Surrogate-model predictions for known or invented materials.

- tantalum(110) contact to ML tin diselenide: ML-r2SCAN+rVV10 with HSE06 band edges (remark: this method failed a lab check) electron barrier 0.61 eV
- cubic HgBaPF7 (space group Fd-3m): ML-r2SCAN+U mean electron effective mass 0.95 m_e
- sodium chloride (100) (Fm-3m) grown on OsAl2(001) (I4/mmm), coincidence cell 2: ML-r2SCAN+rVV10 (remark: this method failed a lab check) work of separation 0.39 J/m²
- orthorhombic O2MgAu2 (space group Immm): ML-r2SCAN phonon-limited resistivity at 300 K 20.3 μΩ cm